FeZnGaGe in P21/c | ML-r²SCAN | free-carrier plasma energy without interband screening 2.12 eV
La3NiAu2 in P21/m | ML-r²SCAN | volume-normalised absorption cross-section of a small spherical particle in water over 700–1350 nm 5.16 μm²/μm³